Estimated by a model fitted to DFT

Compound  Method  Work per unit area to separate the interface into two free surfaces [J m⁻²]
Pm-3m PbTiO3(100) on P-3m1 CaCd2P2(10-11)  ML-estimated r2SCAN+rVV10  0.8